Estimated by a model fitted to DFT

With surrogate r2SCAN+rVV10, we obtain for NdB$_6$(111) (Pm-3m) grown on AuBr(001) (P4$_2$/ncm) (remark: this method failed a lab check: work of separation) a work of separation of 0.4 J/m2.
Calculations on Re(0001) bonded to NiGe(111) with surrogate r2SCAN+rVV10 (remark: this method has passed no lab check, and failed one on pairs that react) yield a work of separation of 3.9 J/m2.
Calculations on Pd$_3$Te$_2$(010) (Cmcm) grown on Ga(001) (Cmce) with surrogate r2SCAN+rVV10 yield a work of separation of 1.9 J/m2.
Calculations on Ta(100) (Im-3m) grown on Mg(0001) (P6$_3$/mmc) with surrogate r2SCAN+rVV10 yield a work of separation of 2.4 J/m2.
With surrogate r2SCAN+rVV10, we obtain for Cs$_2$O(0001) (R-3m) grown on Ge$_2$As$_2$Te$_5$(0001) (P-3m1) a work of separation of 0.5 J/m2.
Calculations on BiTi$_8$O$_7$(010) (Cmmm) grown on RuAl$_2$(111) (Fddd) with surrogate r2SCAN+rVV10 (remark: this method failed a lab check: work of separation) yield a work of separation of 1.6 J/m2.
With surrogate r2SCAN+rVV10, we obtain for Ta$_4$AlC$_3$(0001) (P6$_3$/mmc) grown on Nd$_2$O$_2$Se(0001) (P-3m1) (remark: this method failed a lab check: work of separation) a work of separation of 1.9 J/m2.
Calculations on Au(111) bonded to C-ended W$_2$C(110) with surrogate r2SCAN+rVV10 (remark: this method has passed no lab check, and failed one on pairs that react) yield a work of separation of 2.3 J/m2.
Calculations on Nb(110) (Im-3m) grown on FePt(001) (P4/mmm) with surrogate r2SCAN+rVV10 yield a work of separation of 5.6 J/m2.
Calculations on 6H SiC(0001)A on P21/c SrBiO3(011) with surrogate r2SCAN+rVV10 yield a work of separation of 4.5 J/m2.
Calculations on MoC(10-10) (P-6m2) grown on LuNiSb(100) (F-43m) with surrogate r2SCAN+rVV10 (remark: this method failed a lab check: work of separation) yield a work of separation of 3.5 J/m2.
With surrogate r2SCAN+rVV10, we obtain for NbN(10-11) (P-6m2) grown on Fe(110) (Im-3m) a work of separation of 4 J/m2.
With surrogate r2SCAN+rVV10, we obtain for Fm-3m Li3Sb(110) on Fm-3m MgSe(100) a work of separation of 0.5 J/m2.
With surrogate r2SCAN+rVV10, we obtain for Pb(100) (Fm-3m) grown on ZnAl$_2$Se$_4$(100) (I-4) (remark: this method failed a lab check: work of separation) a work of separation of 0.3 J/m2.
With surrogate r2SCAN+rVV10, we obtain for I4/mmm TiH2(101) on F-43m GaP(110) (remark: this method failed a lab check: work of separation) a work of separation of 1.1 J/m2.
With surrogate r2SCAN+rVV10, we obtain for PbS(111) (Fm-3m) grown on CdSe(0001)A (P6$_3$mc) a work of separation of 0.5 J/m2.